Estimates, from a fitted model

For each compound: ML-estimated mean atomic volume [Å^3]; ML-estimated ΔH_f [eV/atom]; ML-estimated melting point [K]; ML-estimated bulk modulus K [gigapascals]; ML-estimated linear coefficient of thermal expansion [×10⁻⁶ K⁻¹]
Rb2SeCrC6N6 = 19.84 -0.08 683 21.7 17.3
CaCl0.2O0.8 = 15.72 -3.17 2588 88 16.3
ordered K1.5Li0.5O = 18.54 -1.45 998 34.9 28.6
Cd2Si4Se3 = 23.3 -0.38 1106 41.4 8.9
Co0.97Fe0.03Te1.88 = 21.7 -0.25 1198 79 12.5
Tb0.92Nd0.08Al4 = 19.36 -0.37 1438 82 15.3
Pr3P5Pt9 = 17.25 -1.02 1688 162 11.3
K4Ti3Br12 = 30.9 -1.75 826 14.5 30.3